# A fitted model's guesses for materials that may not exist (not simulated directly)

At the ML-RPBE level, the (31-1) face of Zr2ZnGa3 (No. 8) shows a CO adsorption energy using the revised PBE functional of Hammer, Hansen and Nørskov of -1.24 eV. At the ML-r2SCANh level, BaZr2F10 (R3) shows a high-frequency dielectric constant of 2.27. At the ML-DFT (r2SCAN) level, Pd8PtSb2 (No. 71) shows a ΔEf of -0.30 eV/atom. At the ML-r2SCAN+rVV10 level, monolayer ZrS2 on Mg(10-10) shows an unrelaxed work of separation W_sep of 1.13 J m-2. At the ML-DFT (r2SCAN) level, the (10-10) surface of Ti3Te4 (R-3) shows a vacuum work function of 4.61 eV. At the ML-DFT (r2SCAN) level, the (051) face of MnCu5Al6 (No. 71) shows a vacuum work function of 4.49 eV. At the ML-DFT (r2SCAN) level, La5Pd5Cu2 (No. 12) shows a G-modulus of 16.5 GPa. At the ML-r2SCAN+rVV10 level, a hexagonal NbSe2(0001)/monoclinic Te2O5(001) junction (remark: this method failed a lab check) shows a work of separation W_sep of 0.27 J m-2. At the ML-HSE06 with spin–orbit coupling level, a Cd0.625Hg0.375Se/ZnTe heterostructure on Hg0.0625Cd0.9375Se(110) (remark: this method failed a lab check) shows a conduction band offset of ZnTe with respect to Hg0.375Cd0.625Se of 1.69 eV. At the ML-hybrid DFT (HSE06) level, CeThO4 (No. 59) shows a predicted band gap Eg of 3.48 eV. According to ML-r2SCAN+rVV10, Ca9Mn7Zn12P10 (No. 164) has a predicted band gap Eg of 0.00 eV. At the ML-RPBE level, the (130) face of ZrPd3 (No. 63) shows an adsorption energy of atomic nitrogen at the GGA-RPBE level of 0.11 eV.